crystal; space group; case; functional; remark; result
Dy₂PtSn; P2₁/m; (010) facet; ML-r2SCAN+rVV10; -; surface energy 1.31 J/m2
Ta3Mg on amorphous Al2O3 with 4.5 O/nm² between them; -; -; ML-r2SCAN; a learned potential made the glass; unrelaxed W_sep 2.53 J/m2
Cu₁₃Ga₂; P-1; -; ML-PBEsol; -; compression modulus 161 GPa
crystalline TiN/a-HfO₂; -; -; ML-r2SCAN; a learned potential made the glass; unrelaxed W_sep 1.80 J/m2